Estimated by a model fitted to DFT

estimated HSE run on monoclinic ZrO2 in P21/c, Sn on Zr's site next to interstitial O finished: pair binding energy for Sn_{Zr}⁰ + O_{i}⁰ ⇌ (Sn_{Zr}-O_{i})⁰ (energy cost of separating the pair) = -0.01 eV
surrogate HSE run on alpha-Al2O3 in R-3c, Cl on O's site next to Si on O's site finished: pair binding energy for Cl_{O}⁺ + Si_{O}⁴⁺ ⇌ (Cl_{O}-Si_{O})⁵⁺ (energy cost of separating the pair) = -0.78 eV
ML-HSE run on ferroelectric orthorhombic hafnium oxide, substitutional Ta impurity at the Hf site next to a substitutional Cd impurity at the Hf site finished: pair binding energy for Cd_{Hf}⁺ + Ta_{Hf}⁺ ⇌ (Cd_{Hf}-Ta_{Hf})²⁺ (energy cost of separating the pair) = 0.12 eV
ML-estimated HSE run on B4 zinc oxide, Zn vacancy next to a substitutional As impurity at the Zn site finished: pair binding energy for neutral defects (energy cost of separating the pair) = 4.37 eV
ML-HSE run on zinc-blende GaAs in F-43m, Nb on Ga's site next to interstitial vanadium (V, which isn't a vacancy) finished: pair binding energy for neutral defects (energy cost of separating the pair) = 0.66 eV
ML-estimated HSE run on β-silicon nitride, substitutional Ti impurity at the Si site next to a substitutional Sn impurity at the Si site finished: pair binding energy for p-type limit, E_F = E_v (energy cost of separating the pair) = -0.02 eV
ML-estimated HSE run on diamond cubic silicon in Fd-3m, substitutional P next to substitutional Ge finished: pair binding energy for Ge_{Si}⁰ + P_{Si}⁺ ⇌ (Ge_{Si}-P_{Si})⁺ (energy cost of separating the pair) = -0.01 eV
ML-estimated HSE run on 4H-silicon carbide, substitutional Ga impurity at the Si site next to a substitutional Be impurity at the C site finished: pair binding energy for Be_{C}⁺ + Ga_{Si}⁰ ⇌ (Be_{C}-Ga_{Si})⁺ (energy cost of separating the pair) = 1.45 eV
surrogate HSE run on zinc-blende SiGe in F-43m, Pd on Si's site next to W on Ge's site, an ordered alloy finished: pair binding energy for Pd_{Si}⁻ + W_{Ge}⁺ ⇌ (Pd_{Si}-W_{Ge})⁰ (energy cost of separating the pair) = 1.42 eV
ML-HSE run on C in Fd-3m, O on C's site next to interstitial C finished: pair binding energy for neutral defects (energy cost of separating the pair) = 5.34 eV
ML-estimated HSE run on bixbyite indium oxide in Ia-3, substitutional Na impurity at the In site next to a substitutional Mn impurity at the In site finished: pair binding energy for Mn_{In}⁺ + Na_{In}²⁻ ⇌ (Mn_{In}-Na_{In})⁻ (energy cost of separating the pair) = 1.09 eV
ML-predicted HSE run on IGZO (InGaZnO4) in P2/m, N interstitial next to a substitutional Ag impurity at the Zn site, atomically ordered alloy finished: pair binding energy for Ag_{Zn}⁰ + N_{i}²⁺ ⇌ (Ag_{Zn}-N_{i})²⁺ (energy cost of separating the pair) = 0.92 eV
ML-HSE run on diamond-cubic germanium, substitutional Si next to substitutional Ag finished: pair binding energy for Ag_{Ge}²⁻ + Si_{Ge}⁰ ⇌ (Ag_{Ge}-Si_{Ge})²⁻ (energy cost of separating the pair) = 0 eV
ML-HSE run on HfZrO4 in Pc, Al on Hf's site next to Si on Zr's site, an ordered alloy finished: pair binding energy for neutral defects (energy cost of separating the pair) = 0.64 eV
ML-HSE run on rutile SnO2 in P42/mnm, Zn on Sn's site next to interstitial K finished: pair binding energy for Zn_{Sn}⁰ + K_{i}⁺ ⇌ (Zn_{Sn}-K_{i})⁺ (energy cost of separating the pair) = 0.63 eV
surrogate HSE run on hexagonal gallium nitride, H interstitial next to a substitutional Br impurity at the N site finished: pair binding energy for Br_{N}²⁺ + H_{i}⁻ ⇌ (Br_{N}-H_{i})⁺ (energy cost of separating the pair) = 1.65 eV
ML-HSE run on monoclinic gallium oxide, native O interstitial next to a substitutional Nb impurity at the Ga site finished: pair binding energy for Fermi level at the host's own trapped hole's level (energy cost of separating the pair) = -0.85 eV
surrogate HSE run on wurtzite aluminum nitride in P63mc, N vacancy next to a substitutional La impurity at the Al site finished: pair binding energy for E_F = E_v + E_g/2 (energy cost of separating the pair) = 1.44 eV